Values estimated by a neural network for materials that may not exist (not simulated directly):

Ba2O5Y2 (space group P21/c, monoclinic) | ML-r²SCAN | mass density 5.6 g/cm³
Pb(001) on YVO4(110) (zircon structure) | ML-r2SCAN+rVV10 | equilibrium interfacial distance d0 2.6 Å
AlZnZr2 (space group Cm, monoclinic) | ML-r²SCAN | lowest plasma frequency ωp 2.5 eV
Cu4Mg3Sc (space group P4/mmm, tetragonal) | ML-r²SCAN | ρ × λ (best axis) 10 ×10⁻¹⁶ Ω m²
F25Lu6Na4Tl (space group I-4, tetragonal), temperature: 300 K | ML-r²SCAN | thermal-conductivity-weighted median phonon lifetime 6 ps
film of Ce(001) on rutile-type TiO2(100) | ML-r2SCAN+rVV10 | equilibrium interfacial distance d0 1.4 Å
Ni9S2Y (space group R-3m, rhombohedral) | ML-r²SCAN | volume 12 Å³/atom
Ni2PtGa3 (space group P-3m1) | ML-r²SCAN | maximum ρλ over the transport axes 10 ×10⁻¹⁶ Ω m²